Estimates, from a fitted model

# ML-estimated C_33 [GPa]
scandium orthoarsenate (ScAsO4): 380
Ho1 N1 S4 [I41/amd, #141]: 100
Mg0.044Hf0.0422Zr0.0018Al0.912N: 340
Mn2.91Si1.09: 260
Hf1 Sn3: 150
Tl0.94Ag0.06 [P63/mmc, #194]: 59
Cs1 F4 Y1: 80
Cu0.892Ga5.448Al0.055S7.605: 90